Learned estimates of DFT results for real and hypothetical materials

[ML-r2SCAN] PbZn₁₅Si₈O₄₀ (P1): cohesive energy Ec = 4.6 eV/atom
[ML-r2SCAN] Co₃Ni₂Pt₃ (Immm): cohesive energy Ec = 5.2 eV/atom
[ML-r2SCAN] Ho(SeO₃)Cl (Pnma): cohesive energy Ec = 5.1 eV/atom
[ML-r2SCAN] Sc5Ni8B6C7 (I4/mmm): cohesive energy Ec = 6.2 eV/atom
[ML-r2SCAN+rVV10] In₂TeSe (P3̄1m): cohesive energy Ec = 3.1 eV/atom
[ML-r2SCAN+rVV10] MgTe₂I₆ (Fddd): cohesive energy Ec = 2.2 eV/atom
[ML-r2SCAN] YOs2B2 (I4/mmm): cohesive energy Ec = 7.1 eV/atom
[ML-r2SCAN] HfPtCu₄ (F4̄3m): cohesive energy Ec = 5.0 eV/atom
[ML-r2SCAN] K2Ge(NH2)6 (R-3): cohesive energy Ec = 3.4 eV/atom
[ML-r2SCAN] TaIr2Pb4WO12 (C2/m): cohesive energy Ec = 5.4 eV/atom
[ML-r2SCAN] CoGe₈ (Immm): cohesive energy Ec = 3.8 eV/atom
[ML-r2SCAN+rVV10] Ni₄Pd (Pm3̄m): cohesive energy Ec = 4.7 eV/atom
[ML-r2SCAN] VFe₁₁CoPd₃ (Pm3̄m): cohesive energy Ec = 4.6 eV/atom
[ML-r2SCAN] Na₂₁V₃Si₂O₂₂ (Pna2₁): cohesive energy Ec = 4.4 eV/atom
[ML-r2SCAN] ZnSn₂ (I4/mmm): cohesive energy Ec = 2.4 eV/atom
[ML-r2SCAN] YAu2Si2 (P4/nmm): cohesive energy Ec = 4.6 eV/atom